formula; space group; system; method; result
(001) orthorhombic NiSi surface; Immm, no. 71; -; ML-RPBE; ΔE_CO* (RPBE) -0.56 eV
(11-23) rhombohedral Zr2CrSi6 surface; R-3, no. 148; -; ML-RPBE; ΔE_OH* (RPBE) -1.07 eV
SrZrRu2; P4/mmm; (001) surface; ML-RPBE; E_ad of H using RPBE -0.48 eV
(0001) trigonal VW8 surface; P-3m1, no. 164; -; ML-RPBE; ΔE_CO* (RPBE) -1.82 eV
(010) orthorhombic SrCaPd surface; Cmcm, no. 63; -; ML-RPBE; E_ad of N using RPBE -0.18 eV
V4CrGeB2; I4/mcm; (001) surface; an ML model of the study of adsorption in HSE06+D4 (starting from r2SCAN's structures); adsorption energy ΔE_N calculated with HSE06+D4 -3.43 eV
(0001) trigonal Mg3Ta6O11 surface; P-3m1, no. 164; -; an ML model of the study of adsorption in HSE06 (starting from r2SCAN's structures); E_ad of H using HSE06 -0.94 eV
(10-12) trigonal Sr3CaAl3Sn3Pd6 surface; P-31m, no. 162; -; ML-RPBE; E_ad of O using RPBE -1.43 eV